# Surrogate-model predictions (not calculations)

We ran ML-r2SCAN on a neutral barium vacancy in Ga6PdBa in Imm2 (Ba-rich) and found that its formation enthalpy is 3.4 eV.
We ran an ML model of the study of a defect (r²SCAN, against HSE06's band edges) on a tellurium-on-yttrium substitution in Nb3YN6 in P2_1/m (remark: further charges may be stable) and found that its mid-gap defect formation energy in the most favourable chemical-potential limit is 1.8 eV.
We ran ML-r2SCAN on the Ba2AuCa3Sr3(111) surface in Pnma and found that its surface energy σ is 0.4 J m⁻².
We ran ML-r2SCAN on Pt3Y2Ca in P4/mmm and found that its ħω_p is 6.2 eV.